Machine-learning estimates, not calculations

## rutile GeO2, B in interstitial configuration [+1]
ML-r2SCAN results
migration barrier: 1.6 eV

## rhombohedral LaAlO3, Fe interstitial [+2]
surrogate HSE06 results
migration energy: 2.12 eV

## InGaZnO4 (P2/m), O_In-Te_O pair, an ordered alloy
surrogate HSE06 results
remark: shallow levels aren't counted
energy of the +1/0 transition below the conduction band bottom: 1 eV

## SiC (F-43m), +3 state of Mo(i), 3C
surrogate HSE06 results
kinetic barrier to long-range diffusion: 2.71 eV

## β-Ga2O3 (C2/m), one Li atom in an interstitial position and a single F atom replacing O on neighbouring sites
estimated HSE06 results
equilibrium binding energy at the conduction band's bottom: -0.39 eV

## wurtzite AlN, single Ge atom replacing Al next to the Fe_Al substitutional defect
ML-estimated HSE06 results
equilibrium binding energy at the valence band's top: -0.42 eV

## bixbyite In2O3, one Sc atom in place of a host In atom with Ge substituting for In as its nearest neighbour
ML-predicted HSE06 results
defect-pair binding energy for Ge_In(+1) + Sc_In(+1) → Ge_In–Sc_In(+2): -0.05 eV

## tetragonal SrTiO3 (I4/mcm), Sr vacancy immediately neighbouring the K interstitial
surrogate HSE06 results
binding energy of the complex formed via v_Sr(-2) + K_i(+1) → v_Sr–K_i(-1): 0.76 eV

## CdTe (F-43m), Ti hopping via vacancies, zinc-blende, on Cd's site, paired with a vacancy of Cd, charge 0
estimated HSE06 results
long-range migration barrier: 1.41 eV

## cuprite Cu2O, first-neighbour pair formed by one S atom in place of a host O atom and a single Sc atom replacing Cu
ML-predicted HSE06 results
binding energy for S_O(0) + Sc_Cu(+2) → S_O–Sc_Cu(+2): -0.07 eV

## theta-Al2O3 (C2/m), single Hf atom replacing Al and an extra Cu atom between lattice sites on neighbouring sites
ML-HSE06 results
remark: shallow levels aren't counted
E(0/-1) − E_VBM: 6.32 eV

## diamond, substitutional N on the C site paired with Cl at an interstitial site at nearest-neighbour distance
surrogate HSE06 results
association energy for N_C(0) + Cl_i(-1) → N_C–Cl_i(-1): 2.95 eV